Surrogate-model predictions for materials that may not exist (not simulated directly).

[ML-r²SCAN+rVV10] Ge₁₈H₂₂Nb₂O₄ (P1̄): energy separation between the two highest valence bands = 0.206 eV
[ML-r²SCAN+rVV10] ordered GeTe₀.₂₅SeS₀.₇₅ (C2/m): energy separation between the two highest valence bands = 0.210 eV
[ML-r²SCAN+rVV10] AgTlThS₃ (Cmcm): energy separation between the two highest valence bands = 0.055 eV
[ML-r²SCAN+rVV10] CsTlMgBr₆ (P312): energy separation between the two highest valence bands = 0.003 eV
[ML-r2SCAN meta-GGA] RbCu₂PaS₄ (C2/m): energy separation between the two highest valence bands = 0.192 eV
[ML-r²SCAN+rVV10] Cs₂Mg₃H₈ (Pnn2): energy separation between the two highest valence bands = 0.073 eV
[ML-r2SCAN meta-GGA] Ra₃Te₄O₁₁ (P1̄): energy separation between the two highest valence bands = 0.014 eV
[ML-r²SCAN+rVV10] Na₄CdP₂ (Cc): energy separation between the two highest valence bands = 0.006 eV
[ML-r2SCAN meta-GGA] CaBe3O4 (P-62c): energy separation between the two highest valence bands = 0.007 eV
[ML-r²SCAN+rVV10] K2YSbS4 (P2/m): energy separation between the two highest valence bands = 1.097 eV
[ML-r2SCAN meta-GGA] sodium hexathiohypodiphosphate (C2/m): energy separation between the two highest valence bands = 0.094 eV
[ML-r2SCAN meta-GGA] Gd2GaTaO7 (Imma): energy separation between the two highest valence bands = 0.088 eV